Approximate values from a learned model for materials that may not exist (not calculations):

FeAl2(SbO4)3 (P1, no. 1) was studied in ML-HSE06, where its estimated band gap equals 3.64 eV.
Within ML-HSE06, ThTaN3 (Pm-3m) is found to have an estimated band gap of 0.52 eV.
Ca15Si9Ge6Rh5 (Pnma, no. 62) was studied in ML-HSE06, where its estimated band gap equals 0.00 eV.
YZr2O4(AsO4) (I-4, no. 82) was studied in ML-HSE06, where its estimated band gap equals 5.43 eV.